A machine-learned model estimated all of the following values to approximate the stated functional; they are not calculations or measurements. Some random noise has been added.

Entry for a Bi substitutional on S neighboring a Li interstitial defect in 2H-MoS<sub>2</sub> (P6<sub>3</sub>/mmc, hexagonal): ML-estimated HSE binding energy E<sub>b</sub> (> 0 is attractive) for neutral pair from neutral constituents = 0.8 eV.
With ML-estimated r²SCAN, the solute segregation energy (energy with the dopant at its preferred interface site less that with it in the semiconductor) for interstitial Cr at the interface between K and Si (001) (remark: an idealized interface) is -1.2 eV.
ML-estimated HSE pairing energy (> 0 is attractive) for neutral defects for the S_i–Cu_i pair in zinc blende SiGe (F-43m, cubic, an ordered alloy): 1.0 eV.
The ML-estimated HSE result for the binding energy of the complex (neutral defects, energy released on pairing) of the Ta_Zn-Fe_i complex in zinc-blende ZnS is 2.2 eV.
With exchange and correlation described by ML-estimated HSE, the total binding energy (fully separated minus clustered, neutral charge states throughout) for the vacancy-centred S2Sb2V cluster in diamond cubic Si (Fd3̄m, cubic) is about 8.8 eV.
Next is Li_Si–Li_Si in diamond cubic Si, where ML-estimated HSE puts the binding energy (positive if they attract) (between neutral defects) at about 2.42 eV.
Turning to Cl_i–Va_O in antiferrodistortive strontium titanium trioxide, the ML-estimated HSE binding energy (neutral pair from neutral constituents, energy cost of separating the pair) amounts to 6.7 eV.
